1. Si3N4 (silicon nitride) in Pnma, interstitial N: an ML model of the study of a defect (r²SCAN, against HSE06's band edges) (remark: further charges may be stable) formation energy of the defect with the Fermi level at mid-gap, under growth conditions that favour it 5.79 eV
2. ordered In0.25Ga0.75Sb0.75P0.25 in Pmn21, interstitial Zn atom: an ML model of the study of a defect (r²SCAN+rVV10, against HSE06's band edges) (remark: further charges may be stable) formation energy of the defect with the Fermi level at mid-gap, under growth conditions that favour it 1.97 eV
3. a-Si0.71Y0.29OxNy (N/(N+O) = 0.62): ML-r²SCAN (remark: a learned potential made the glass) static relative permittivity εr 11.6
4. Li2Cd6Cu3SiO12 in Pmn21: ML-HSE estimated electronic band gap 2.25 eV